These calculated values have been blurred a little, so none is exact.

If you need the binding energy (positive if they attract) (between neutral defects) for Sn on Si's site next to interstitial Li in α-quartz SiO2 (P3221), approximate HSE gives 3.25 eV.
The approximate HSE functional places the binding energy (positive if they attract) (between neutral defects) for the (Al(Sc)–Mg(Sc)) defect complex in cubic Sc₂O₃ at about 0.49 eV.
The binding energy (positive if they attract) (between neutral defects) that approximate HSE assigns to the (Fᵢ–Oᵢ) defect complex in diamond-cubic Ge is 0.89 eV.
In approximate HSE, the binding energy (positive if they attract) (between neutral defects) associated with the (Mg(In)–Si(In)) defect complex in zinc-blende InP (F-43m, cubic) is about 1.58 eV.
Entry for the (Ga(Hf)–Ti(Hf)) defect complex in ordered Hf₀.₅Zr₀.₅O₂ (Pc, monoclinic, ordered alloy structure): approximate HSE binding energy (positive if they attract) (between neutral defects) = about 0.5 eV.
We report the approximate HSE binding energy (positive if they attract) (between neutral defects) for the (Cd(Ga)–Si(Ga)) defect complex in zinc-blende GaP as about 2.3 eV.
Entry for Sr on Zr's site next to a vacancy of O in monoclinic ZrO2 (P21/c) (remark: the host may rearrange around Sr_Zr(0)): approximate HSE binding energy (positive if they attract) (between neutral defects) = 6.68 eV.
